These calculated values have been blurred a little, so none is exact.

Property: segregation energy per defect; system: a (11-24) grain boundary in Ru with interstitial S at site 3; approximate DFT (r2SCAN) value: about -2.3 eV.
For the (Be_Ga–Sn_In) defect complex in CuAu-I ordered GaInAs2 (P-4m2, ordered alloy) (remark: Be_Ga–Sn_In(0) can rearrange into a lower defect), the association energy (energy released on pairing) for Be_Ga⁻ + Sn_In⁺ -> (Be_Ga-Sn_In)⁰ at the approximate hybrid DFT (HSE06) level of theory is 0.51 eV.
If approximate r²SCAN+rVV10 with HSE06 band edges is used for a bilayer with MoSi2N4 on top of BiClTe (remark: this method failed a lab check: barrier for holes), the resulting valence band offset (BiClTe relative to MoSi2N4) is about -0.15 eV.
The trap level Et − Ev (+/0) obtained with approximate DFT (r2SCAN) for the (Al_Ga–O_i) defect complex in monoclinic IGZO (P2/m, ordered alloy) is -0.44 eV.
The lowest calculated energy vs. the NN pair (charge -1, separation 4.09 Å) obtained with approximate DFT (r2SCAN) for the (N_O–Ti_Hf) defect complex in monoclinic HZO (Pc, ordered alloy) is 0.16 eV.
